Surrogate-model predictions

1. hexagonal Re(10-11)/CrB-type NiB(111) junction: ML-estimated r2SCAN+rVV10 work of separation 5.32 J/m²
2. rhombohedral PtTe(0001)/tetragonal Sr4As2O(001) junction: ML-estimated r2SCAN+rVV10 (remark: this method failed a lab check: work of separation) work of separation 0.75 J/m²
3. tetragonal MnF2(100)/cubic CdF2(110) junction: ML-estimated r2SCAN+rVV10 work of separation 0.69 J/m²
4. face-centered cubic Pt(110)/hexagonal Nd2O3(01-11) junction: ML-estimated r2SCAN+rVV10 (remark: this method failed a lab check: work of separation) work of separation 1.87 J/m²
5. hexagonal Ta5N6(0001)/cubic KCl(100) junction: ML-estimated r2SCAN+rVV10 (remark: this method failed a lab check: work of separation) work of separation 0.87 J/m²
6. orthorhombic RuB2(001)/orthorhombic BaCO3(100) junction: ML-estimated r2SCAN+rVV10 (remark: this method failed a lab check: work of separation) work of separation 0.97 J/m²
7. cubic Laves phase YNi2(100)/cubic Sc4C3(100) junction: ML-estimated r2SCAN+rVV10 (remark: this method failed a lab check: work of separation) work of separation 3.18 J/m²
8. stannite-type Ag2ZnSnS4(110)/orthorhombic SiSe2(110) junction: ML-estimated r2SCAN+rVV10 work of separation 0.26 J/m²